ML estimates for known or invented materials

* CaIrH$_{3}$ (Cmcm): ML-DFT (r2SCAN) plasma frequency ω$_{p}$ 3.0 eV